Estimates from a network trained on simulations for real and hypothetical materials

* Pnma LaAlO3(100) on Pm-3m TmIn3(111): ML-r2SCAN+rVV10 (remark: this method failed a lab check) work of separation per unit area 1.4 J/m²
* Ga₁₃Zn₃ (Cm, monoclinic), (001) surface: ML-r2SCAN electron work function 4.3 eV
* tin dioxide (110)/titanium aluminide (101) interface: ML-r2SCAN+rVV10 (remark: this method failed a lab check) interface separation energy 3.0 J/m²
* amorphous hafnium oxide with a LuTi metal gate: ML-r2SCAN (remark: a learned potential made the glass; this method failed a lab check) effective work function of the metal on the dielectric 3.3 eV